Surrogate-model predictions

Crystal  Method  Remark  Interfacial work of separation [J m⁻²]
ZrSi(010) (Cmcm) covered by Nb3Ge(100) (Pm-3n)  surrogate r²SCAN+rVV10  -  3.93
MnTe(0001) (P63/mmc) covered by Ba2Nb5O9(001) (P4/mmm)  surrogate r²SCAN+rVV10  this method failed a lab check: work of separation  0.81